Estimates for ideal, clean interfaces

compound; method; remark; work of separation (WoS) [J/m^2]
C2/m Ga2O3(100) on I4/m Ba2CaWO6(001); ML-estimated r²SCAN+rVV10; -; 1.44
zircon-type yttrium orthovanadate (100) covered by tetragonal tantalum arsenide (101); ML-estimated r²SCAN+rVV10; this method failed a lab check: work of separation; 1.26
tetragonal Mo3B2(100) covered by monoclinic molybdenum ditelluride (001); ML-estimated r²SCAN+rVV10; -; 1.92
Fddd Ag2SeO4(011) on Pm-3m KZnF3(110); ML-estimated r²SCAN+rVV10; -; 0.76
stannite-type Cu2CdGeTe4(103) covered by hexagonal hafnium(0001); ML-estimated r²SCAN+rVV10; this method failed a lab check: work of separation; 2.7
orthorhombic disilicon dinitride oxide (110) covered by rhombohedral calcium cyanamide (01-12); ML-estimated r²SCAN+rVV10; -; 1.63
tetragonal hafnium dihydride (101) covered by rutile-type iridium oxide (100); ML-estimated r²SCAN+rVV10; -; 4.65
cubic Mo3Ge(100) covered by cubic Nb3Pt(100); ML-estimated r²SCAN+rVV10; -; 5.34